Estimated by a model fitted to DFT

crystal	method	remark	ideal work of separation (W_sep) [J m-2]
orthorhombic FeB(001) deposited on grossite CaAl4O7(100)	estimated r2SCAN+rVV10	this method failed a lab check: work of separation	1.14
I4/mmm NbPd3(001) on Fm-3m KH(110)	estimated r2SCAN+rVV10	this method failed a lab check: work of separation	1.36
tetragonal Pt2Si(112) deposited on tetragonal Nb3Si2(100)	estimated r2SCAN+rVV10	-	3.63
cubic LaSe(100) deposited on CrB-type TaB(001)	estimated r2SCAN+rVV10	-	2.6
Fm-3m Al(110) on P4/nmm ZrSiS(001)	estimated r2SCAN+rVV10	-	0.78
hexagonal La(0001) deposited on B2 TmTl(100)	estimated r2SCAN+rVV10	-	2.35
hexagonal PtSb(10-10) deposited on hexagonal AuSn(10-11)	estimated r2SCAN+rVV10	-	1.25
tetragonal Nb3Si2(100) deposited on cubic ErSb(100)	estimated r2SCAN+rVV10	-	2.06